{"formula": "AlAs/Hg0.375Zn0.625S0.6875Se0.25Te0.0625 grown on GaP0.6875Sb0.3125(110)", "xc": "ML-HSE06 + SOC", "remark": "this method failed a lab check", "conduction band step from AlAs to Hg0.375Zn0.625S0.6875Se0.25Te0.0625 [eV]": -0.80}
{"formula": "rocksaline MgMoN2 (10-14) grown on orthorhombic BaSi2O5 (100)", "xc": "ML-r²SCAN+rVV10 with HSE06 band edges", "valence band step from BaSi2O5 to MgMoN2 [eV]": 4.98}